Estimated by a model fitted to DFT

estimated HSE06 hybrid DFT predicts that a Ge–K defect pair (Ge_Si–K_C) in 4H-silicon carbide has a pairing energy (energy released on pairing) for (Ge_Si-K_C)⁺ from Ge_Si⁰ + K_C⁺ of 0.37 eV.

ML-HSE06 hybrid DFT predicts that Ge on Si's site next to a vacancy of Si in diamond cubic Si [Fd-3m] has a pairing energy (energy released on pairing) for (Ge_Si-V_Si)⁰ from Ge_Si⁰ + V_Si⁰ of 0.43 eV.

ML-predicted HSE06 hybrid DFT gives a Fe–Cu defect pair (Fe_In–Cu_i) in bixbyite indium oxide a pairing energy (energy released on pairing) for neutral defects of 1.14 eV.

surrogate HSE06 hybrid DFT predicts that Nb on Ti's site next to Re on Ti's site in anatase TiO2 [I41/amd] has a pairing energy (energy released on pairing) for (Nb_Ti-Re_Ti)⁺ from Nb_Ti⁺ + Re_Ti⁰ of 0 eV.

estimated HSE06 hybrid DFT gives a Li–Sn defect pair (Li_Ga–Sn_Ga) in gallium arsenide a pairing energy (energy released on pairing) for (Li_Ga-Sn_Ga)⁻ from Li_Ga²⁻ + Sn_Ga⁺ of 0.6 eV.

surrogate HSE06 hybrid DFT predicts that a Ga–Li defect pair (Ga_Si–Li_Zr) in zircon-type ZrSiO4 has a pairing energy (energy released on pairing) for (Ga_Si-Li_Zr)⁰ from Ga_Si⁰ + Li_Zr⁰ of 0.9 eV.

ML-estimated HSE06 hybrid DFT predicts that Ta on Al's site next to Zr on La's site in rhombohedral LaAlO3 [R-3c] has a pairing energy (energy released on pairing) for (Ta_Al-Zr_La)⁻ from Ta_Al⁰ + Zr_La⁰ + e⁻ of 0.64 eV.

surrogate HSE06 hybrid DFT gives an O–Co defect pair (O_F–Co_i) in fluorite calcium fluoride a pairing energy (energy released on pairing) for neutral defects of 3.97 eV.